Learned estimates of DFT results for known or invented materials (not calculations)

| compound | space group | theory | longitudinal sound speed [km/s] |
|---|---|---|---|
| Cu10Zr7 | P4/mbm | ML-DFT (r2SCAN) | 5.0 |
| GeIrLa | Pnma | ML-DFT (r2SCAN) | 3.8 |
| LuWO4Br | P-1 | ML-DFT (r2SCAN) | 3.7 |
| Ir6MnSc5 | Fd-3m | ML-DFT (r2SCAN) | 4.9 |
| CaSc2In4Ge4 | Immm | ML-DFT (r2SCAN) | 4.0 |
| SrYNi2 | R-3m | ML-DFT (r2SCAN) | 3.5 |
| Pd4Au3Pb | I4/mmm | ML-DFT (r2SCAN) | 3.6 |
| Ca3Se2S | P-3m1 | ML-r2SCAN+rVV10 | 5.6 |
| Cr3Cu2Hg9Si7 | P-6 | ML-DFT (r2SCAN) | 3.2 |
| Hf2PbSi2 | P4/mbm | ML-DFT (r2SCAN) | 4.2 |
| GeInLaO4 | P21 | ML-r2SCAN+rVV10 | 4.0 |
| LaMo3O5Se | Cmmm | ML-DFT (r2SCAN) | 5.7 |
| Hf7O16Te | Fdd2 | ML-DFT (r2SCAN) | 5.6 |
| Pb3Hf2TiO9 | P3m1 | ML-DFT (r2SCAN) | 4.5 |
| FeInNiO4 | R3m | ML-r2SCAN+U | 6.6 |
| NNiOs3 | Pm-3m | ML-DFT (r2SCAN) | 5.8 |
| KV3O8 | Ibam | ML-DFT (r2SCAN) | 4.7 |
| NdMn2O4 | I41/a | ML-DFT (r2SCAN) | 6.1 |
| CCo2InNV2Zn | P4/mmm | ML-DFT (r2SCAN) | 6.4 |
| Bi5Sr2Zn | I4mm | ML-r2SCAN+rVV10 | 2.6 |
| Ga20MgO30V4 | P-1 | ML-r2SCAN+U | 6.5 |
| hexagonal HoMnO3 | P63cm | ML-r2SCAN+U | 6.2 |
| As4Ca3Pd7 | C2/m | ML-DFT (r2SCAN) | 4.5 |
| MgScPdPt | F-43m | ML-DFT (r2SCAN) | 4.4 |
| Ge2MnS3 | Pnma | ML-DFT (r2SCAN) | 3.8 |
| AlBiO5Sc2Te | C2/c | ML-DFT (r2SCAN) | 5.2 |
| Ag4GaNi3 | Pmm2 | ML-DFT (r2SCAN) | 4.3 |
| CrPd2 | I4/mmm | ML-DFT (r2SCAN) | 5.0 |
| F2Mg5O22Si8Sr2 | R-3 | ML-DFT (r2SCAN) | 7.4 |
| GeSb4O12 | I4/mmm | ML-DFT (r2SCAN) | 7.2 |
| Ca2LaPt2 | P21/m | ML-DFT (r2SCAN) | 3.3 |
| Y3Zr7Zn8In6 | I4mm | ML-DFT (r2SCAN) | 4.7 |